Machine-learning estimates, not calculations

Substitutional W on the Hf site and the Fe_Hf substitutional defect on neighbouring sites in monoclinic HfO2 was studied in ML-estimated HSE06, where its binding energy (positive if they attract) (between neutral defects) equals 2.9 eV.